Learned estimates of DFT results for possibly hypothetical materials.

SrAu9Zn3 in C2/m, no. 12 by ML-DFT-r2SCAN => width of hyperbolic range 0.000 eV
Mg4Zr2Zn7Cu2 in I4/mmm by ML-DFT-r2SCAN => width of hyperbolic range 0.000 eV
SrCa6Mg12Pd2Au9 in P-4m2 by ML-DFT-r2SCAN => width of hyperbolic range 0.000 eV
La3Ta4Ga2Cu6B3 in P-4m2 by ML-DFT-r2SCAN => width of hyperbolic range 0.000 eV
Ta2AlAs in P63/mmc, no. 194 by ML-DFT-r2SCAN => width of hyperbolic range 0.000 eV
Sc3NiIn2 in Cmmm, no. 65 by ML-DFT-r2SCAN => width of hyperbolic range 0.000 eV
Mg3PdSn in C2/m by ML-DFT-r2SCAN => width of hyperbolic range 0.000 eV
Sr3Zn4Cu2 in C2/m, no. 12 by ML-DFT-r2SCAN => width of hyperbolic range 0.000 eV
Ag2Au3Al in Cmmm by ML-DFT-r2SCAN => width of hyperbolic range 0.000 eV
Ti3RuGa3 in C2/m by ML-DFT-r2SCAN => width of hyperbolic range 0.000 eV
LaAg2Al4 in Cmmm, no. 65 by ML-DFT-r2SCAN => width of hyperbolic range 0.000 eV
MnFe2Ru2Pt6 in P-4m2, no. 115 by ML-DFT-r2SCAN => width of hyperbolic range 0.000 eV
Mn5Ir3 in P4/mmm by ML-DFT-r2SCAN => width of hyperbolic range 0.000 eV
Ca3In2GaAgSn2 in P21/c, no. 14 by ML-DFT-r2SCAN => width of hyperbolic range 0.000 eV
La2Ir3PdSn4 in P-4m2, no. 115 by ML-DFT-r2SCAN => width of hyperbolic range 0.000 eV
TiCrGe2Rh4 in R3 by ML-DFT-r2SCAN => width of hyperbolic range 0.000 eV
LaPt3In2 in Cmcm by ML-DFT-r2SCAN => width of hyperbolic range 0.000 eV
Y2Ni2Ge in Cmmm, no. 65 by ML-DFT-r2SCAN => width of hyperbolic range 0.000 eV
Ni5Si in P-1, no. 2 by ML-DFT-r2SCAN => width of hyperbolic range 0.000 eV
AgNiTe2 in R-3m by ML-DFT-r2SCAN => width of hyperbolic range 0.000 eV
Y2W4Mo3 in P-3m1, no. 164 by ML-DFT-r2SCAN => width of hyperbolic range 0.000 eV
CaPt2Cu3 in Imm2, no. 44 by ML-DFT-r2SCAN => width of hyperbolic range 0.000 eV
YbAl4 in Pbcn, no. 60 by ML-DFT-r2SCAN => width of hyperbolic range 0.000 eV
HfTiCrIn in P4mm, no. 99 by ML-DFT-r2SCAN => width of hyperbolic range 0.000 eV
CaZr6Pd6Rh7 in Cmcm, no. 63 by ML-DFT-r2SCAN => width of hyperbolic range 0.000 eV
TiNbBi2 in P21/c, no. 14 by ML-DFT-r2SCAN => width of hyperbolic range 0.000 eV
O2In2Sn in Cmcm, no. 63 by ML-DFT-r2SCAN => width of hyperbolic range 0.866 eV
Be4In2Cu13Ni2Ge2 in P4/nmm, no. 129 by ML-DFT-r2SCAN => width of hyperbolic range 0.000 eV
RuAu4Zn3 in P4/mmm, no. 123 by ML-DFT-r2SCAN => width of hyperbolic range 0.000 eV
La2Pt4Ga3Sb in P-4m2, no. 115 by ML-DFT-r2SCAN => width of hyperbolic range 0.000 eV
Nb2RuAl3 in P63/mmc, no. 194 by ML-DFT-r2SCAN => width of hyperbolic range 0.000 eV
Cu3Si3Ni6Sb3W in I4/mmm, no. 139 by ML-DFT-r2SCAN => width of hyperbolic range 0.000 eV